the Al$_{3}$Ga/ZrO$_{2}$ interface, with 2 interfacial O atoms per nm² was studied in ML-r2SCAN (remark: a learned potential made the glass; this method failed a lab check), where its effective work function equals 3.7 eV.

Hf3Co on amorphous HfO2 with 2 O/nm² between them was studied in ML-r2SCAN (remark: a learned potential made the glass; this method failed a lab check), where its effective work function equals 3.5 eV.

the Co$_{3}$W/Al$_{2}$O$_{3}$ interface was studied in ML-r2SCAN (remark: a learned potential made the glass; this method failed a lab check), where its effective work function equals 4.3 eV.

Within ML-r2SCAN, the NbNi/Al$_{2}$O$_{3}$ interface, with 4.5 interfacial O atoms per nm² (remark: a learned potential made the glass; this method failed a lab check) is found to have an effective work function of 4.4 eV.

the Bi$_{3}$Ga/HfO$_{2}$ interface was studied in ML-r2SCAN (remark: a learned potential made the glass; this method failed a lab check), where its effective work function equals 4.2 eV.

Within ML-r2SCAN, Re3Bi on amorphous Al2O3 (remark: a learned potential made the glass; this method failed a lab check) is found to have an effective work function of 4.4 eV.

the CdHf/ZrO$_{2}$ interface was studied in ML-r2SCAN (remark: a learned potential made the glass; this method failed a lab check), where its effective work function equals 3.7 eV.

the crystalline CuTa/HfO$_{2}$ interface was studied in ML-r2SCAN (remark: a learned potential made the glass; this method failed a lab check), where its effective work function equals 3.9 eV.